Estimated by a model fitted to DFT

Calculations on a nearest-neighbor pair of a fluorine atom at an interstitial site and carbon in place of one indium atom in bixbyite In2O3 with estimated HSE06 (remark: shallow levels aren't counted) yield a transition level above valence band (+1/0) of 1.14 eV.